Neural-network predictions (not first-principles results):

formula & symmetry & method & width of hyperbolic range [eV] \\
\hline
Ga2 La1 Ni1 Ru1 & I-4m2 & ML-DFT-r2SCAN & 0.000 \\
Hf3IrAg2Al3 & P-62m & ML-DFT-r2SCAN & 0.000 \\
Ir4 La3 Mg7 & C2/m & ML-DFT-r2SCAN & 0.000 \\
B9 C2 Ce6 Co22 Ta3 & Pma2 & ML-DFT-r2SCAN & 0.000 \\